{"formula": "Al0.4375Ga0.5625Sb/AlAs0.75Sb0.25 on AlAs0.25Sb0.75(001)", "xc": "ML-HSE06 with spin–orbit coupling", "remark": "this method failed a lab check", "hole barrier from the first layer into the second [eV]": 0.59}
{"formula": "amorphous aluminum germanium yttrium oxide (Ge/(Al+Ge+Y) = 0.25, Y/(Al+Ge+Y) = 0.08)", "xc": "an ML model of a learned potential", "density [g/cm³]": 3.42}